# Estimates from a network trained on simulations for real and hypothetical materials (not calculations)

Crystal	Theory	Remark	Result
amorphous magnesium yttrium silicon oxide (Y/(Mg+Y+Si) = 0.22, Si/(Mg+Y+Si) = 0.15)	ML-DFT (r2SCAN)	a learned potential made the glass	predicted gap with tail states 3.91 eV
amorphous silicon magnesium titanium oxide (Mg/(Si+Mg+Ti) = 0.29, Ti/(Si+Mg+Ti) = 0.27)	ML-hybrid DFT (HSE06)	a learned potential made the glass	predicted gap with tail states 4.45 eV
amorphous Sb78Sc14Ti8 oxide	ML-DFT (r2SCAN)	a learned potential made the glass	predicted gap with tail states 2.62 eV
amorphous magnesium silicon titanium oxide (Si/(Mg+Si+Ti) = 0.24, Ti/(Mg+Si+Ti) = 0.2)	ML-hybrid DFT (HSE06)	a learned potential made the glass	predicted gap with tail states 4.60 eV
a-Ge–Te (24 at.% Ge and 76 at.% Te)	ML-hybrid DFT (HSE06)	a learned potential made the glass	predicted gap without tail states 1.24 eV
a-SiSrTiON (24.6 at.% Si, 12.3 at.% Sr, 1.5 at.% Ti, 55.4 at.% O and 6.2 at.% N)	ML-hybrid DFT (HSE06)	a learned potential made the glass	predicted gap with tail states 4.15 eV
a-Si–Sb–Te–S (19 at.% Si, 18 at.% Sb, 51 at.% Te and 12 at.% S)	ML-r2SCAN+D3	a learned potential made the glass	predicted gap without tail states 1.37 eV
a-SiSrON (30.2 at.% Si, 6.2 at.% Sr, 57.9 at.% O and 5.7 at.% N)	ML-hybrid DFT (HSE06)	a learned potential made the glass	predicted gap with tail states 4.76 eV
a-Ge–Si–Se–S (31 at.% Ge, 11 at.% Si, 39 at.% Se and 19 at.% S)	ML-r2SCAN+D3	a learned potential made the glass	predicted gap without tail states 1.87 eV
a-Si–Sb–Se–S (3 at.% Si, 17 at.% Sb, 69 at.% Se and 11 at.% S)	ML-hybrid DFT (HSE06)	a learned potential made the glass	predicted gap without tail states 1.73 eV
a-As–Se–S (49 at.% As, 20 at.% Se and 31 at.% S)	ML-hybrid DFT (HSE06)	a learned potential made the glass	predicted gap without tail states 2.33 eV
a-Ga–As–Te–Se (23 at.% Ga, 11 at.% As, 57 at.% Te and 9 at.% Se)	ML-r2SCAN+D3	a learned potential made the glass	predicted gap without tail states 1.09 eV